Estimates, from a fitted model

# ML-estimated bandgap [eV]; ML-estimated volume modulus [GPa]
Br₆Pb₄Se₀.₉S₀.₁ is 2.6, 23
CuSbPbS1.25Se1.75 is 1.0, 35
Mn₄.₉₇Sr₀.₀₃O₈ is 1.5, 170
KLaMgSe3 is 3.0, 28
Zr₀.₉₂P₀.₀₈O₂ (space group I4₁/amd, #141) is 5.4, 200
NbO4P is 3.1, 60
Eu₃Y₄Te₉ is 1.3, 40
BrNaO2 is 3.0, 25